Output of a DFT surrogate:

formula  space group  system  functional  remark  trap level Et − Ev (0/+) [eV]
V2O5  P4122  vanadium self-interstitial  ML-hybrid DFT (HSE06)  further charges may be stable  2.64
Sr6CaHf(BO3)6  R-3  B vacancy  ML-r²SCAN with HSE06 band edges  further charges may be stable  1.72
Tl8In4TeSe6S2  Cmcm  Se on S's site  ML-hybrid DFT (HSE06)  further charges may be stable  0.01
Pt2SnS6  C2/m  Cl substitutional on S  ML-r²SCAN+rVV10 with HSE06 band edges  further charges may be stable  1.30
Cu2CdSiTe2S2  Fmm2  Sb on Si's site  ML-r²SCAN with HSE06 band edges  further charges may be stable  0.54
Ga7AlO12  P-1  Ge substitutional on Ga  ML-hybrid DFT (HSE06)  further charges may be stable  4.38
Mg3CdS4  I-42m  In substitutional on Cd  ML-hybrid DFT (HSE06)  further charges may be stable  3.40
Ag2HfS3  Cmce  O on S's site  ML-hybrid DFT (HSE06)  further charges may be stable  0.01
NbS3  P-1  As substitutional on S  ML-DD-RSH-CAM  further charges may be stable  0.50
Al2O3  R-3c  Co on Al's site  ML-PBE0  further charges may be stable  1.26
BaSi2  P21/m  Si self-interstitial  ML-hybrid DFT (HSE06)  further charges may be stable  0.49
BaNbSbO6  P-31c  W substitutional on Sb  ML-DD-RSH-CAM  further charges may be stable  4.54
Nb2Ni3S8  Pbam  Ni antisite on the Nb site  ML-r²SCAN with HSE06 band edges  further charges may be stable  0.39
InP  P63mc  Zr on In's site  ML-DD-RSH-CAM  further charges may be stable  1.44
FeAs4  C2221  S substitutional on As  ML-r²SCAN with HSE06 band edges  further charges may be stable  1.31
HfOSe  P213  vacancy on the Se sublattice  ML-hybrid DFT (HSE06)  further charges may be stable  2.36
Ca2Zn4O11  C2/m  Al substitutional on Zn  ML-r²SCAN with HSE06 band edges  further charges may be stable  2.59
SiSb4S8  F-43m  interstitial Si  ML-r²SCAN+rVV10 with HSE06 band edges  further charges may be stable  1.30
NaBiSiO5  P-1  vacancy on the Si sublattice  ML-r²SCAN with HSE06 band edges  further charges may be stable  1.81
PNCl2  Cmc21  Cl vacancy  ML-hybrid DFT (HSE06)  further charges may be stable  2.00
Ca4Nb2O9  P21/c  interstitial H  ML-DD-RSH-CAM  further charges may be stable  5.20
C17H17NO5  P-1  interstitial H  ML-hybrid DFT (HSE06)  further charges may be stable  1.79
AgBiSe2  R-3m  Sr substitutional on Ag  ML-hybrid DFT (HSE06)  further charges may be stable  0.71
GaB2P3  Cc  P on B's site  ML-r²SCAN with HSE06 band edges  further charges may be stable  1.46
majindeite (Mg2Mo3O8)  -  interstitial Li  ML-r²SCAN with HSE06 band edges  further charges may be stable  2.25
Li2CN2  I4/mmm  Se substitutional on N  ML-DD-RSH-CAM  further charges may be stable  4.08
GeO2  P3121  S substitutional on O  ML-r²SCAN with HSE06 band edges  further charges may be stable  1.63
HgZnS2  Pmn21  Sm substitutional on Hg  ML-hybrid DFT (HSE06)  further charges may be stable; 4f levels left out  1.48
Zn26SnTe27  Cm  vacancy on the Te sublattice  ML-r²SCAN with HSE06 band edges  further charges may be stable  0.56
Lu2(SeO3)2(SeO4)  C2/c  N on O's site  ML-DD-RSH-CAM  further charges may be stable  2.95
MgSiAs2  I-42d  O substitutional on As  ML-hybrid DFT (HSE06)  further charges may be stable  0.66
Tl2GaAlTe4  I-4  Pb substitutional on Tl  ML-hybrid DFT (HSE06)  further charges may be stable  1.31